Rough figures, taken from calculations and perturbed at random

When the S_O-V_O complex in α-quartz SiO2 is calculated with approximate HSE06, the depth of the 0/-1 level below the CBM is 0.46 eV. We ran approximate HSE06 on the first-neighbour pair formed by Ga substituting for Al and the La-on-Al substitution in α-Al2O3 and found that its charge transition level (+2/+1) below the conduction band minimum is 7.73 eV.